Surrogate-model predictions

With ML-HSE06, we obtain for S on N's site next to interstitial C in wurtzite GaN (space group P63mc) a binding energy (positive if they attract) (S_N(+1) + C_i(+1) → S_N–C_i(+2)) of -0.95 eV.